# Output of a DFT surrogate (not first-principles results)

formula	symmetry	system	functional	remark	result
Si1−xGex (x = 0.34375)/InxGa1−xAs (x = 0.1875) heterojunction, coherently strained to (110)-oriented Ge	-	-	ML-HSE06 with spin–orbit coupling	this method failed a lab check	hole barrier from the first layer into the second 0.05 eV
MgZnNiF6	P-31c	at 300 K	ML-r2SCAN+U	-	isotopically pure lattice thermal conductivity 8.0 W/(m K)
Ni6InTe2	I4mm	-	ML-HSE06 with spin-orbit coupling	-	predicted band gap 0.00 eV
MoNi2O5	I41/amd	-	ML-r2SCAN meta-GGA	-	shear modulus 50 GPa
TaMoN/GaN (10-10) stack	-	-	ML-r2SCAN with HSE06 band edges	this method failed a lab check	electron barrier 0.66 eV
MgCu2GeSe4	Pmn21	-	ML-r2SCAN+rVV10	-	electron effective mass 0.133 m_e
MoSSe monolayer (S side down)/Cu3Au (111) interface	-	-	ML-r2SCAN+rVV10	-	unrelaxed work of separation 0.85 J/m²
Rb4Na2O6	Pbca	-	ML-HSE06+D3	-	predicted band gap 3.71 eV
GaAg3SiO5	P21/c	-	ML-r2SCAN meta-GGA	-	electronic permittivity 4.58
Bi2Sr2Ba	P-3m1	-	ML-r2SCAN+rVV10	-	electron effective mass 0.46 m_e
V2CdMg2O8	P21/c	-	ML-r2SCAN and HSE06	-	static dielectric constant 10.3
Zn5Pd2Ba	Immm	-	ML-r2SCAN meta-GGA	-	shear modulus 18.8 GPa
Cr	Im-3m	isolated W impurity	ML-r2SCAN meta-GGA	-	heat of solution from its element 0.78 eV
amorphous H50Si30N10O10 at 1.706 g/cm³	-	-	ML-r2SCAN meta-GGA	a learned potential made the glass	static dielectric constant 4.69
amorphous W38Zr44Si18	-	-	ML-r2SCAN meta-GGA	a learned potential made the glass; the modulus is about 15% above a fully relaxed glass's	Young's modulus 137 GPa
BiBa3Se4	I-42m	(102) slab	ML-r2SCAN+rVV10	-	surface energy 0.43 J/m2